{"compound": "rhombohedral lanthanum gallate (LaGaO3)", "space_group": "R-3c, no. 167", "system": "Cl-on-O substitution (Cl_{O})", "method": "ML-r2SCAN with HSE06 band edges", "remark": "further charges may be stable", "trap level Et − Ev (+/0) [eV]": 5.38}
{"compound": "triclinic K2Zn(H2P2O7)2·2H2O", "space_group": "P-1, no. 2", "system": "Al-on-Zn substitution (Al_{Zn})", "method": "ML-DD-RSH-CAM", "remark": "further charges may be stable", "trap level Et − Ev (+/0) [eV]": 8.48}
{"compound": "monoclinic In4Ga3SbTe12", "space_group": "P21/m, no. 11", "system": "In antisite on the Sb site (In_{Sb})", "method": "ML-HSE06", "remark": "further charges may be stable", "trap level Et − Ev (+/0) [eV]": 0.12}
{"compound": "Cd4SeS3", "space_group": "R3m", "system": "F on S's site", "method": "ML-HSE06", "remark": "further charges may be stable", "trap level Et − Ev (+/0) [eV]": 1.70}